At the ML-r2SCAN+rVV10 level, germanium tetrafluoride (P-1) shows a shear modulus of elasticity of 12.2 GPa.